# Output of a DFT surrogate

Compound, Space group, Functional, Formation enthalpy [eV atom⁻¹]
Li5InS4, P2/m, ML-HSE06, -1.24